Estimates, from a fitted model

For each compound: ML-estimated longitudinal sound speed [m/s]; ML-estimated thermal conductivity [W/(m K)]
Cu0.75Ag0.25AlTe2: 3910 2.06
LuNi: 3646 36.0
RuNiAs: 5443 9.5
P0.2In0.8: 3306 16.0
LuNi0.96Co0.04Bi: 3838 2.95
Gd0.68Yb0.1Er0.02Sc0.2Ta0.07V0.93O4: 6021 4.82
CdCr3Rb2O11: 3606 1.60
Co3Bi2Se2: 3332 1.22
Ga4N: 4944 14.4
Cu2Ga0.04Si0.96O3 (space group Imm2): 5485 2.06
SnHCl3: 2517 0.71
Si3GeC2 (space group P63/mmc): 9283 46.9
MgSb: 4067 2.90
Er3P2: 4249 11.4
Ni2Zn3K2Ge2O10: 5297 2.33
Au3H3O12Sb4: 4053 2.68
Rb1.56Ti7.1Ni0.9O16 (space group I4/m): 7144 1.95
Al2Na3Sr3Sb5: 3612 1.26
Sr3K3As4Ga (space group P6_3mc): 3749 1.05
Rh2(MoS4)3: 4051 7.3
Si2AgBiO6: 4684 1.29
K8Zn16.18Cu1.82Sb28: 3399 1.30
Ag0.09Cu2.91SbTe4: 3505 2.85
LaNa3Br6: 2822 0.68
FeRh2: 5633 40.5
Ni0.2Ru0.8: 6344 60
Ni13K2As6O5: 4983 10.5
Sr2Sb2Sn: 3583 0.90
Mn1.071Ag0.02Zn0.009Te0.94O0.06: 3551 1.68
Mo2AlO4: 6723 8.6
BrNi5: 5001 35.6
LuPd0.9Fe0.1Sb: 4112 2.14